Crystal  Symmetry  System  Functional  Result
MnRh₆Zn  #123  -  ML-DFT-r2SCAN  ratio of absorption cross-section to particle volume for a small sphere suspended in water at wavelengths of 400 to 700 nm 9.8 μm²/μm³
Pb₆I₃BrO₄  #62  -  ML-r2SCAN+U shifted to the HSE06 gap  predicted onset–gap separation (E_onset − E_gap) 0.243 eV
UO3  Pc  -  ML-DFT-HSE06  ρ 8.22 g/cm3
Pnma MoO3(100) on P-3m1 Ba3MgNb2O9(01-11)  -  -  ML-r2SCAN+rVV10 with HSE06 band edges  conduction band offset ΔEc (positive if lower in Ba₃MgNb₂O₉) -2.90 eV
AlHfTaO₆  #102  -  ML-r2SCAN + SOC  Eg (r2SCAN+SOC) 3.43 eV
Y₆Hf₆Zr₄Sc₉Nb₅Sb₃₀  #10  -  ML-DFT-r2SCAN  ratio of absorption cross-section to particle volume for a small sphere suspended in water at wavelengths of 400 to 700 nm 12.9 μm²/μm³
K3Ca3TlInO  I4/mmm  -  ML-DFT-r2SCAN  universal elastic anisotropy index 0.87
Gd₂GeTe₄  #186  absolute temperature 300 K  ML-r2SCAN+rVV10  cutoff frequency for 50% of the phonon heat transport 27.6 cm-1
GdTe₂I  #51  -  ML-r2SCAN+rVV10  Debye temp. 158 K
Y4Ta3Si8Au3  Pnma  -  ML-DFT-r2SCAN  ρ 8.73 g/cm3
Sn₅(TaO₄)₃F  #176  -  ML-r2SCAN + SOC  spin splitting of the valence band 0.00 meV
Ca₂Ni₃ZnP₄  #115  -  ML-DFT-r2SCAN  λ at the reflectance dip 528 nm
C8H16CuP6O7  P-1  -  ML-r2SCAN+rVV10  V/N 10.3 Å^3/atom
CaAs2O6  P-31m  -  ML-DFT-r2SCAN  magnetization M 0.000 μB/atom
NbIrGe2  P4/nmm  -  ML-DFT-r2SCAN  elastic tensor component C12 146 GPa
cubic HfO₂ (111)/cubic BP (111)A heterojunction, lattice match 3  -  -  ML-r2SCAN+rVV10 with HSE06 band edges  conduction band offset ΔEc (positive if lower in BP) 0.26 eV